Q: What does ML-r2SCAN meta-GGA give for intermetallic Ru₃Mn (space group P6₃/mmc)?
A: The compression modulus is 245 GPa.

Q: What does ML-r2SCAN meta-GGA give for intermetallic V₂Cd (space group P4/mbm)?
A: The compression modulus is 103 GPa.

Q: What does ML-r2SCAN+rVV10 give for CsThP2S6 (space group P21/c)?
A: The compression modulus is 23.5 GPa.

Task: estimate the ML-r2SCAN meta-GGA result for Mg2Al5InCu3W (space group Amm2).
Answer: compression modulus 104 GPa

Task: estimate the ML-r2SCAN meta-GGA result for intermetallic La₂Ir₃ZnAl₄ (space group P4̄m2).
Answer: compression modulus 122 GPa

Q: What does ML-r2SCAN meta-GGA give for Tb2FeNiC2 (space group P42/mcm)?
A: The compression modulus is 131 GPa.

Task: estimate the ML-r2SCAN+D4 result for platinum aluminum selenide (Pt₂AlSe₆) (space group C2/m).
Answer: compression modulus 40.7 GPa

Q: What does ML-r2SCAN+rVV10 give for Tl2CdF8 (space group C2/m)?
A: The compression modulus is 80 GPa.

Task: estimate the ML-r2SCAN meta-GGA result for Dy2AuZn16 (space group R3m).
Answer: compression modulus 99 GPa

Q: What does ML-r2SCAN+rVV10 give for RuNiS₂Cl₂ (space group P2/m)?
A: The compression modulus is 44.7 GPa.

Task: estimate the ML-r2SCAN meta-GGA result for CoV₄Al₂Nb₅B₇ (space group Immm).
Answer: compression modulus 235 GPa

Task: estimate the ML-r2SCAN meta-GGA result for lanthanum magnesium tantalum sulfide (LaMgTaS₆) (space group P4₂nm).
Answer: compression modulus 61 GPa